## 1L-α-In2Se3 (octahedral indium down)/titanium nitride (100)
ML-r²SCAN+rVV10 with HSE06 band edges results
remark: this method failed a lab check
Φ_Bn: -0.55 eV

## Sb2TeSe5 (Cmcm), neutral missing Se atom, Se-rich
ML-r²SCAN+rVV10 results
E_form: 0.38 eV

## K2AuTe (Cmcm)
ML-DFT-r2SCAN results
bulk elastic modulus: 16.8 GPa

## junction between gallium arsenide and Al0.375Ga0.625As, (110) orientation, at the in-plane lattice constant of MgS
ML-HSE06 + spin-orbit coupling results
remark: this method failed a lab check
band offset CBM(Al0.375Ga0.625As) − CBM(GaAs): 0.30 eV

## KMg2PTe (C2/m)
ML-DFT-r2SCAN results
estimated bandgap energy: 2.31 eV

## Mn2MgTiS4 (P-42m)
ML-DFT-r2SCAN results
E_f: -1.23 eV/atom

## rhodium(111) in contact with niobium disilicide (11−21)
ML-r²SCAN+rVV10 results
remark: this method failed a lab check
ideal work of separation: 4.97 J/m^2

## Sc2ZnPt3Ge3 (Amm2)
ML-DFT-r2SCAN results
E_f: -0.87 eV/atom

## Mg7Zn2In2 (C2/m)
ML-DFT-r2SCAN results
estimated bandgap energy: 0.00 eV

## SrHf4N5 (I4/m), (110) surface
ML-DFT-r2SCAN results
WF: 1.92 eV

## a-Si-Mg-Y-O (cation ratio Si:Mg:Y = 50:47:3)
ML-DFT-r2SCAN results
remark: a learned potential made the glass
form. energy: -2.96 eV/atom

## Ra5Re3O15F (P63cm)
ML-DFT-HSE06 results
estimated bandgap energy: 4.18 eV